Learned estimates of DFT results for possibly hypothetical materials:

With ML-DFT (r2SCAN), we obtain for Sr<sub>3</sub>Mg<sub>4</sub>Pt<sub>4</sub> (Immm) a C<sub>abs</sub>/V of a small sphere in water (400–700 nm) of 22.6 μm²/μm³.

Calculations on Zn<sub>3</sub>CuAg<sub>3</sub>P<sub>2</sub>Au<sub>6</sub> (I4/mmm) with ML-DFT (r2SCAN) yield a real part of the relative permittivity at 633 nm of -7.7.

Calculations on carbon incorporated on the phosphorus sublattice (CP) in InAl<sub>2</sub>P<sub>3</sub> (Cc) (growth conditions giving the lowest defect formation energy) with ML-r²SCAN with HSE06 band edges (remark: further charges may be stable) yield a formation energy in the -1 charge state with the Fermi level at the valence band maximum of 2.80 eV.

Calculations on Pd<sub>2</sub>Al (P-62m) with ML-DFT (r2SCAN) yield a Debye temperature θ<sub>D</sub> of 315 K.